However they are worded, all statements below give machine-learned estimates of the named method's results, not calculations or measurements. Some random noise has been added.

Density functional theory with surrogate r2SCAN puts the segregation energy for the Sr5Ge3 (relaxed from COD 8101451)/Si(110) interface with Be on a host lattice site (remark: an idealized interface) at -2.3 eV.
As for Mo(110) on ZrN(110) (rock salt structure) with 1.2e15 atoms/cm² of B between them (remark: this method has passed no lab check, and failed one on pairs that react), the interfacial work of separation with surrogate r2SCAN+rVV10 comes out at about 4.40 J/m2.
For K(110) in contact with Si-ended La2SiO5(010) (X1 oxyorthosilicate structure) across an interface containing a sheet density of 2.4e14 Ti atoms per cm² (remark: not checked against measurements), surrogate r2SCAN gives the relaxed film-substrate work of separation as 0.3 J/m².
Estimated pair stabilization energy (energy saved by combining two neutral defects into a neutral complex) for one Al atom in an interstitial position and one Pt atom in an interstitial position in adjacent positions in the Ge (Fd-3m) lattice (surrogate HSE06): 1.3 eV.
If surrogate r2SCAN is used for the TiSi2 (C54)/Ge(111) interface with a single Fe interstitial (remark: an idealized interface), the resulting segregation energy per atom (most stable interface position minus a position inside the semiconductor) is about -2.8 eV.
Result for one B atom in an interstitial position in the interfacial region of Cr/Ge(111) (remark: an idealized interface), surrogate r2SCAN level, dopant segregation energy: about -3.26 eV.
The surrogate r2SCAN data give the dopant segregation energy (positive if the dopant prefers the semiconductor interior to every interface site) for the Ga-on-Si substitution at the Sb (arsenic type)/Si(001) interface (remark: an idealized interface) as -0.83 eV.
The surrogate r2SCAN work of separation after relaxation for the Al3Sc(111)/4H-type SiC(11-20) stack with Cr at a coverage of 0.31 ML between the layers (remark: not checked against measurements) is about 2.5 J/m2.
Surrogate r2SCAN puts the best-site segregation energy (interface minus semiconductor interior) for a single Bi atom replacing Si at the interface that Si(001) forms with Ti3Cu4 (remark: an idealized interface) at about -1.3 eV.
For the Si_Ge substitutional defect at the interface that Ge(111) forms with Ti2N (remark: an idealized interface), the dopant segregation energy at the surrogate r2SCAN level of theory is -0.1 eV.
With exchange and correlation described by surrogate HSE06, the defect-defect binding energy for a complex of substitutional Nb on the Zr site and Mo on the Zr sublattice at nearest-neighbour separation in monoclinic ZrO2 (remark: all defects neutral) is 3.1 eV.
For Fe at an interstitial site at the boundary between Si(111) and a film of Y (remark: an idealized interface), the segregation energy (minimum dopant energy over interface sites minus its energy within the semiconductor) at the surrogate r2SCAN level of theory is about -2.33 eV.
For a defect pair in SiGe, ordered as zinc blende (the real alloy is random) with the Si vacancy next to Be at a site normally held by Si, surrogate HSE06 gives the defect-pair binding energy (all species neutral, positive for attraction) as 1.00 eV.
Within the surrogate r2SCAN+rVV10 approximation, the film-substrate work of separation (including relaxation, with the impurity remaining on the surface where it is more stable) for rock salt-type HfN(001) coated with In(101), with S at an areal density of 8.9 nm^-2 at the boundary (remark: this method has passed no lab check, and failed one on pairs that react) takes the value about 1.91 J/m².
In this work, the work of separation after relaxation for the Cu3Au(111)/CrB-type VB(101) stack with C at a dose of 5.9e14 cm^-2 between the layers (remark: not checked against measurements) at the surrogate r2SCAN level is about 2.2 J/m2.
With surrogate HSE06, the binding energy (neutral pair relative to its separate neutral parts, positive if bound) for the nearest-neighbour pair of H substituting for Si and Ba occupying one Si site in silicon is 3.2 eV.
Question: For vanadium at an interstitial site at the interface that Si(001) forms with amorphous Ga0.9Al0.1O1.5 (remark: an idealized interface; a learned potential made the glass), what is the best-site segregation energy (interface minus semiconductor interior) in surrogate r2SCAN? Answer: 0.54 eV.
